Rough figures, taken from calculations and perturbed at random

* monoclinic ZrO2 in P21/c, Sc on Zr's site: approximate hybrid DFT (HSE06) charge-state transition level (−/0) referenced to the VBM 0.25 eV
* hafnium oxide (HfO2) in #29, Sr–Zr complex (Sr_Hf–Zr_Hf): approximate hybrid DFT (HSE06) (remark: the host may rearrange around Sr_Hf–Zr_Hf(+2); the host may rearrange around Sr_Hf–Zr_Hf(+1)) charge-state transition level (+/2+) referenced to the VBM 0.1 eV